| Crystal | Space group | System | Method | Remark | Transition level above valence band (0/-1) [eV] |
|---|---|---|---|---|---|
| GaTaO4 | P2/c | O vacancy | ML-r²SCAN with HSE06 band edges | further charges may be stable | 4.61 |
| Li2LaIO6 | R-3 | As on O's site | ML-DD-RSH-CAM | further charges may be stable | 4.74 |
| orthorhombic Cd₂SiSb₄ | Pnma | Cd vacancy defect | ML-r²SCAN with HSE06 band edges | further charges may be stable | 0.02 |
| orthorhombic Ca₂BiO₂(AsO₄) | Cmc2₁ | N substitutional on As | ML-r²SCAN with HSE06 band edges | further charges may be stable | 2.50 |
| Ca3WO6 | R-3 | W on Ca's site | ML-r²SCAN with HSE06 band edges | further charges may be stable | 4.39 |
| stannite Cu₂CdSnTe₄ | - | N substitutional on Te | ML-r²SCAN+rVV10 with HSE06 band edges | further charges may be stable | 0.02 |
| CdMgF4 | Cmc21 | O on F's site | ML-r²SCAN with HSE06 band edges | further charges may be stable | 3.65 |
| orthorhombic CaSiP₂ | Pna2₁ | Si-on-P antisite defect | ML-r²SCAN with HSE06 band edges | further charges may be stable | 0.94 |
| tetragonal CuSbCl₄ | P4̄2c | Cu vacancy defect | ML-r²SCAN with HSE06 band edges | further charges may be stable | 0.60 |
| rhombohedral ZnAlPTe | R3m | Te vacancy defect | ML-r²SCAN with HSE06 band edges | further charges may be stable | 1.28 |
| rhombohedral GdIn₃O₆ | R3 | Mg substitutional on In | ML-DFT-HSE06 | further charges may be stable | 0.68 |
| cubic La₂Mn₂SiO₉ | P2₁3 | Al substitutional on Si | ML-r²SCAN with HSE06 band edges | further charges may be stable | 0.71 |
| cubic calcium telluride (CaTe) | Fm3̄m | I substitutional on Te | ML-r²SCAN+rVV10 with HSE06 band edges | further charges may be stable | 2.68 |
| Ba6SnNb4O18 | R-3m | H on O's site | ML-r²SCAN with HSE06 band edges | further charges may be stable | 4.23 |
| monoclinic LaY₇O₁₂ | C2/c | Mg substitutional on La | ML-DFT-HSE06 | further charges may be stable | 0.87 |
| tetragonal MnTeS₂ | I4̄2d | Mn vacancy defect | ML-DFT-HSE06 | further charges may be stable | 0.46 |